Surrogate-model predictions

F-43m GaSb(110) on Ibam SiSe2(010) was studied in surrogate r2SCAN+rVV10, where its work of separation equals 0.19 J/m².
a film of FeB(001) on bcc W(100) was studied in surrogate r2SCAN+rVV10, where its work of separation equals 4.58 J/m².
a film of ZrSi$_2$(010) on SrSnO$_3$(010) was studied in surrogate r2SCAN+rVV10 (remark: this method failed a lab check: work of separation), where its work of separation equals 2.92 J/m².
a film of Mo$_2$N(100) on Ti$_3$O(0001) was studied in surrogate r2SCAN+rVV10, where its work of separation equals 4.83 J/m².
a film of Co$_2$FeAl(100) on YZn(100) was studied in surrogate r2SCAN+rVV10, where its work of separation equals 3.62 J/m².
Pnma SrRuO3(100) on Pm-3m ScF3(110) was studied in surrogate r2SCAN+rVV10 (remark: this method failed a lab check: work of separation), where its work of separation equals 2.06 J/m².
Within surrogate r2SCAN+rVV10, a film of Pd$_{20}$Te$_7$(11-20) on Co$_2$Si(100) is found to have a work of separation of 3.16 J/m².
Within surrogate r2SCAN+rVV10, a film of Hf(0001) on Cu$_2$CdSiSe$_4$(010) (remark: this method failed a lab check: work of separation) is found to have a work of separation of 2.37 J/m².
Within surrogate r2SCAN+rVV10, a film of TaB$_2$(0001) on Ru$_5$Si$_3$(010) is found to have a work of separation of 5.53 J/m².
Within surrogate r2SCAN+rVV10, a film of cubic La(111) on Cu$_3$Sn(001) is found to have a work of separation of 2.32 J/m².
Within surrogate r2SCAN+rVV10, a film of ScNbO$_4$(110) on Dy$_2$O$_3$(110) is found to have a work of separation of 2.75 J/m².
a film of CuAlSe$_2$(110) on InGaO$_3$(11-20) was studied in surrogate r2SCAN+rVV10, where its work of separation equals 1.38 J/m².
Within surrogate r2SCAN+rVV10, a film of Cu$_3$Al(021) on Zr$_2$Ni(211) is found to have a work of separation of 3.58 J/m².
P63/mmc Ta2AlC(0001) on Fm-3m Yb(100) was studied in surrogate r2SCAN+rVV10, where its work of separation equals 2.76 J/m².
Cmcm ZrGe2(010) on P63/mmc Sr(0001) was studied in surrogate r2SCAN+rVV10, where its work of separation equals 2.27 J/m².
Within surrogate r2SCAN+rVV10, Be(0001)/CaCO$_3$(10−14) (remark: this method failed a lab check: a work of adhesion's change between two substrates) is found to have a work of separation of 0.68 J/m².
Within surrogate r2SCAN+rVV10, Bi(0001) on CoSi(110) (FeSi structure) (remark: this method has passed no lab check, and failed one on pairs that react) is found to have a work of separation of 0.81 J/m².
I41/amd Mo2N(100) on P-62m SrAs(10-10) was studied in surrogate r2SCAN+rVV10 (remark: this method failed a lab check: work of separation), where its work of separation equals 2.14 J/m².
P63/mcm Y5Ge3(10-10) on F-43m ErNiSb(110) was studied in surrogate r2SCAN+rVV10 (remark: this method failed a lab check: work of separation), where its work of separation equals 2.29 J/m².
a film of Cu$_2$SnTe$_3$(101) on Zr$_2$InN(0001) was studied in surrogate r2SCAN+rVV10, where its work of separation equals 2.66 J/m².
Within surrogate r2SCAN+rVV10, a film of YCu$_5$(10-10) on Rh(110) is found to have a work of separation of 4.25 J/m².
a film of V$_6$Si$_5$(010) on BaSiO$_3$(001) was studied in surrogate r2SCAN+rVV10 (remark: this method failed a lab check: work of separation), where its work of separation equals 0.67 J/m².
Cmcm ScGe(001) on I41/amd YSi2(101) was studied in surrogate r2SCAN+rVV10, where its work of separation equals 1.67 J/m².
a film of MoP$_2$(010) on ScNbO$_4$(010) was studied in surrogate r2SCAN+rVV10 (remark: this method failed a lab check: work of separation), where its work of separation equals 0.53 J/m².